Machine-learning estimates, not calculations

1. rhombohedral LaAlO3 (R-3c), C on Al's site next to Hf on Al's site: estimated HSE06 (remark: shallow levels aren't counted) charge-state transition level (2+/0) referenced to the VBM 4.44 eV
2. ceria (CeO2), fluorine-magnesium pair (F_O–Mg_Ce): surrogate HSE06 (remark: shallow levels aren't counted) charge-state transition level (+/-) referenced to the VBM 0.99 eV
3. hafnium oxide (HfO2) (No. 29), carbon-sodium pair (C_O–Na_Hf): ML-estimated HSE06 (remark: shallow levels aren't counted) charge-state transition level (-/2-) referenced to the VBM 3.77 eV
4. cuprite Cu2O, arsenic-carbon pair (As_Cu–C_Cu): ML-predicted HSE06 (remark: shallow levels aren't counted) charge-state transition level (0/-) referenced to the VBM 1.7 eV
5. Hf1 O4 Si1 (No. 141), antimony-zinc pair (Sb_Hf–Zn_Hf): ML-predicted HSE06 (remark: shallow levels aren't counted) charge-state transition level (0/-) referenced to the VBM 0.95 eV
6. 2H-WS2 (P63/mmc), Cd on W's site next to Nb on W's site: ML-predicted HSE06 (remark: shallow levels aren't counted) charge-state transition level (0/-) referenced to the VBM 0.16 eV
7. zinc-blende InP, arsenic-nitrogen pair (As_In–N_i): ML-estimated HSE06 (remark: shallow levels aren't counted) charge-state transition level (0/-) referenced to the VBM 1.22 eV
8. magnesium oxide (MgO) (No. 225), zinc-beryllium pair (Zn_Mg–Be_i): surrogate HSE06 (remark: shallow levels aren't counted) charge-state transition level (2+/+) referenced to the VBM 4.93 eV
9. hexagonal La2O3 (P-3m1), Y on La's site next to interstitial C: ML-predicted HSE06 (remark: shallow levels aren't counted) charge-state transition level (0/2-) referenced to the VBM 3.64 eV
10. cubic GaP, arsenic-lanthanum pair (As_Ga–La_Ga): ML-estimated HSE06 (remark: shallow levels aren't counted) charge-state transition level (+/0) referenced to the VBM 1.13 eV
11. fluorite CaF2, cadmium-phosphorus pair (Cd_Ca–P_F): surrogate HSE06 (remark: shallow levels aren't counted) charge-state transition level (0/-) referenced to the VBM 4.99 eV
12. cubic Sc2O3, boron-titanium pair (B_Sc–Ti_Sc): ML-predicted HSE06 (remark: shallow levels aren't counted) charge-state transition level (2+/+) referenced to the VBM 0.48 eV
13. diamond-cubic Ge (Fd-3m), Sb on Ge's site next to interstitial Li: surrogate HSE06 (remark: shallow levels aren't counted) charge-state transition level (2+/0) referenced to the VBM 0.64 eV
14. zinc-blende ZnS (No. 216), carbon-sodium pair (C_S–Na_Zn): ML-predicted HSE06 (remark: shallow levels aren't counted) charge-state transition level (2-/3-) referenced to the VBM 2.71 eV
15. w-AlN, gallium-potassium pair (Ga_Al–K_i): ML-estimated HSE06 (remark: shallow levels aren't counted) charge-state transition level (+/-) referenced to the VBM 5.2 eV
16. wurtzite ZnO (P63mc), Si on O's site next to interstitial Cu: ML-predicted HSE06 (remark: shallow levels aren't counted) charge-state transition level (2+/+) referenced to the VBM 1.15 eV